Estimates only: a machine-learned model predicted what each named method would give, and no value below is a calculation or measurement. Some random noise has been added.

Question: For Al-ended 211 MAX-type Ti2AlN(0001) coated with Cd(0001), with a sheet density of 3.7e14 C atoms per cm² at the boundary (remark: this method has passed no lab check, and failed one on pairs that react), what is the relaxed work of separation (impurity left on the energetically preferred surface) in ML-estimated r2SCAN+rVV10? Answer: 0.74 J/m².
In ML-estimated r2SCAN, the work of separation after relaxation associated with the interface between Al(111) and HfSi2(101) (C49 structure) containing 10.7 atoms/nm² of Mn (remark: not checked against measurements) is 4.23 J/m².
With ML-estimated r2SCAN, the relaxed work of separation (impurity left on the energetically preferred surface) for a film of W(110) on rutile-type IrO2(100) with an amount of F equivalent to 1/3 ML at the interface (remark: not checked against measurements) is about 2.7 J/m2.
Going by ML-estimated r2SCAN+rVV10, the relaxed film-substrate work of separation for Ir(111) on VN(001) (rock salt structure) with Al at 1/4 monolayer coverage where the two meet (remark: this method has passed no lab check, and failed one on pairs that react) should be 2.09 J/m².
The ML-estimated r2SCAN+rVV10 functional places the impurity-modified work of separation for the Ce(111)/rock salt-type ZrC(001) boundary decorated with 11.8 atoms of Si per square nanometre (remark: this method has passed no lab check, and failed one on pairs that react) at 2.4 J/m2.
For reference, the ML-estimated r2SCAN+rVV10 relaxed work of separation (impurity left on the energetically preferred surface) for an interface holding H at a coverage of 0.22 ML between Sc(0001) and CrB-type VB(111) (remark: this method has passed no lab check, and failed one on pairs that react) is 3.6 J/m².
Using ML-estimated r2SCAN+rVV10, we find that the relaxed separation energy per unit area for Ru(0001) deposited over B impurities at 5.8e14 cm⁻² on spinel-type MgGa2O4(001) (remark: this method failed a lab check: a work of adhesion's change between two substrates) is 2.0 J/m².
Based on ML-estimated r2SCAN, the work of separation (relaxed separated slabs minus the joined interface, per unit area, with the impurity on its preferred side) for the Zn(0001)/CrB-type TaB(111) junction incorporating Si at a dose of 8.6e14 cm^-2 (remark: not checked against measurements) is estimated at 0.95 J/m².
With exchange and correlation described by ML-estimated r2SCAN, the separation energy per unit area (after relaxation, impurity kept on the side that minimizes the energy) for an overlayer of Co(0001) on HfO2(001) (tetragonal zirconia structure) with Cl at a dose of 7.1e14 cm^-2 at the buried interface (remark: not checked against measurements) is 0.11 J/m².
The work of adhesion (energy per area to part the interface into relaxed surfaces, leaving the impurity where the energy is lower) obtained with ML-estimated r2SCAN for the In(101)/ZrO2(101) (tetragonal zirconia structure) interface with 2.6 O atoms per square nanometre (remark: not checked against measurements) is about 0.82 J/m².
Estimated relaxed separation energy per unit area for RuAl(110) deposited over N at 0.85 monolayer coverage on Hf-ended SrHfO3(101) (orthorhombic perovskite structure) (remark: this method failed a lab check: a work of adhesion's change between two substrates) (ML-estimated r2SCAN+rVV10): 0.65 J/m2.
This section concerns TiN(001) on pseudobrookite-type Ta3N5(110) with S at a dose of 9.8e14 cm^-2 trapped beneath the film (remark: this method failed its lab check), whose film-substrate work of separation (including relaxation, with the impurity remaining on the surface where it is more stable) in ML-estimated r2SCAN+rVV10 is 1.0 J/m2.
If you need the relaxed work of separation (impurity left on the energetically preferred surface) for Mg(0001) on ζ-Fe2N-type Mo2C(111) with C at 6.1 atoms per nm² where the two meet (remark: this method has passed no lab check, and failed one on pairs that react), ML-estimated r2SCAN+rVV10 gives about 3.4 J/m².
For the work of adhesion (energy per area to part the interface into relaxed surfaces, leaving the impurity where the energy is lower) for the Bi(0001)/V-ended 211 MAX-type V2AlC(0001) stack with P at an areal density of 13.9 nm^-2 between the layers (remark: not checked against measurements), the ML-estimated r2SCAN value is 0.0 J/m².
The ML-estimated r2SCAN+rVV10 prediction for the relaxed adhesion energy (work per area to split the interface, minimized over which surface keeps the impurity) of the CuAu(101)/rutile-type ZnF2(110) stack with 8.1 B atoms per square nanometre between the layers (remark: this method failed a lab check: a work of adhesion's change between two substrates) is 0.6 J/m².
For Rh(111) on TiSi(110) (FeB structure) with an amount of B equivalent to 1/2 ML trapped beneath the film (remark: this method has passed no lab check, and failed one on pairs that react), ML-estimated r2SCAN+rVV10 gives the relaxed work of separation (impurity left on the energetically preferred surface) as 3.64 J/m2.
